Estimates for ideal, clean interfaces

| Crystal | Method | Work of separation (WoS) [J/m²] |
|---|---|---|
| Nb2O5 (111) with a CuAlSe2 (101) overlayer | surrogate r2SCAN+rVV10 | 0.5 |
| ThP (100) with a Na (110) overlayer | surrogate r2SCAN+rVV10 | 0.64 |